Rough figures, taken from calculations and perturbed at random.

When Ga on Zn's site next to N on O's site in wurtzite ZnO (P63mc) is treated with approximate HSE06, the binding energy (positive if they attract) (between neutral defects) is 2.0 eV.
The approximate r²SCAN value of the energy relative to the main interface site (in place of As, in the first atomic layer of In0.5Al0.5As) for interfacial Sb occupying As or P lattice sites in the In0.5Al0.5As/InP(001) heterostructure (1.43×10¹⁴ atoms/cm²) is about 0.01 eV.
Going by approximate r²SCAN, the binding energy (positive if they attract) (Al_Ga(0) + Zn_Ga(-1) → Al_Ga–Zn_Ga(-1)) for a pair made of substitutional Al on the Ga site and substitutional Zn on the Ga site (Al_{Ga}–Zn_{Ga}) in wurtzite GaN should be about -0.25 eV.
For a pair made of substitutional F on the O site and substitutional Mg on the Al site (F_{O}–Mg_{Al}) in theta-Al2O3, the binding energy (positive if they attract) (between neutral defects) at the approximate HSE06 level of theory is about 6.5 eV.
The migration barrier (along [0 1 0]) that approximate r²SCAN assigns to interstitial Co diffusion in ordered crystalline InGaZnO4 (+2 charge state, unpaired electrons: 3) is about 0.57 eV.
The table lists the approximate r2SCAN+rVV10 with HSE06 band edges electron barrier from the lower sheet into the upper for HfSeS on ZrSeS as 0.44 eV.
The table lists the approximate HSE06 valence band offset (GaAs less Ge) for the GaAs/Ge(001) heterointerface as -0.88 eV.
With exchange and correlation described by approximate r²SCAN, the activation energy of diffusion for Nb migration by the vacancy mechanism in Au (Fm-3m, fcc, on Au's site, paired with a vacancy of Au) is 1.30 eV.
What does approximate HSE06 + SOC give for the electron barrier from the first layer into the second of AlxGa1−xN (x = 0.9375)/AlxGa1−xN (x = 0.75), strained to GaN (0001)? about 0.0 eV.
In the case of a solid solution of germanium in tungsten at a temperature of 400 K, the segregation energy at the deepest site from approximate r²SCAN is about -1.9 eV.
The table lists the approximate HSE06 binding energy (positive if they attract) (Be_Si(-1) + P_C(+1) → Be_Si–P_C(0)) for a pair made of substitutional Be on the Si site and substitutional P on the C site (Be_{Si}–P_{C}) in 4H-SiC as 1.47 eV.
Our approximate HSE06 + SOC estimate of the electron barrier from the first layer into the second for In0.3125Al0.6875As0.875Sb0.125/In0.4375Al0.125Ga0.4375As, strained to InP (110) is about -0.5 eV.
With exchange and correlation described by approximate HSE06 + SOC, the hole barrier from the first layer into the second for AlN/AlxGa1−xN (x = 0.625), strained to AlN (10−10) (remark: this method failed a lab check: barrier for holes) is -0.3 eV.
Evaluating the transition level above valence band (+1/0) for Bi on Si's site next to Pt on Si's site in diamond cubic Si (Fd-3m) with approximate r²SCAN gives about 0.42 eV.
Approximate r2SCAN+rVV10 with HSE06 band edges puts the conduction offset (film less substrate) for a rhombohedral Fe2O3(01-12)/orthorhombic AlInN2(010) [wurtzite (10-10)] junction at 0.71 eV.
